Estimated by a model fitted to DFT

1. trigonal MgAl2C2(10-11)/rhombohedral SbI3(10-11) interface: surrogate r²SCAN+rVV10 work of separation 0.63 J/m²
2. orthorhombic VB(001)/cubic AgCl(100) interface: surrogate r²SCAN+rVV10 (remark: this method failed a lab check: work of separation) work of separation 1.9 J/m²
3. hexagonal Zr5Al3C(10-10)/orthorhombic CaTiO3(010) interface: surrogate r²SCAN+rVV10 (remark: this method failed a lab check: work of separation) work of separation 2.06 J/m²
4. CuAu(101)/Al-terminated Ti3AlC2(0001) interface: surrogate r²SCAN+rVV10 (remark: this method has passed no lab check, and failed one on pairs that react) work of separation 2.9 J/m²
5. P4/mmm TiAl(001) on P6/mmm TaB2(10-12): surrogate r²SCAN+rVV10 work of separation 5.55 J/m²
6. CsCl-type PrCd(100)/cubic Sc3InN(100) interface: surrogate r²SCAN+rVV10 work of separation 1.94 J/m²
7. Pnma HfSi(001) on P21/m ZrSe3(001): surrogate r²SCAN+rVV10 (remark: this method failed a lab check: work of separation) work of separation 1.07 J/m²
8. RuAl(110)/CaMoO4(112) interface: surrogate r²SCAN+rVV10 (remark: this method failed a lab check: a work of adhesion's change between two substrates) work of separation 0.95 J/m²
9. γ′-Cu3Al(100)/D03 LaMg3(110) interface: surrogate r²SCAN+rVV10 work of separation 2.28 J/m²
10. fluorite ThO2(110)/cubic Si(100) interface: surrogate r²SCAN+rVV10 work of separation 1.24 J/m²
11. hexagonal Zr5Si3(10-10)/WC-type MoP(10-10) interface: surrogate r²SCAN+rVV10 work of separation 3.93 J/m²
12. C49 ZrSi2(010)/rhombohedral LaCuO3(10-14) interface: surrogate r²SCAN+rVV10 work of separation 4.29 J/m²
13. orthorhombic Ru5Si3(110)/rhombohedral Ni3C(10-14) interface: surrogate r²SCAN+rVV10 work of separation 4.35 J/m²
14. Fm-3m TaN(100) on I4/mcm Co2B(101): surrogate r²SCAN+rVV10 work of separation 3.36 J/m²
15. monoclinic Nb6C5(021)/NiAs-type RhTe(10-10) interface: surrogate r²SCAN+rVV10 work of separation 1.75 J/m²
16. tetragonal Ta2B(211)/fcc Co(110) interface: surrogate r²SCAN+rVV10 work of separation 4.5 J/m²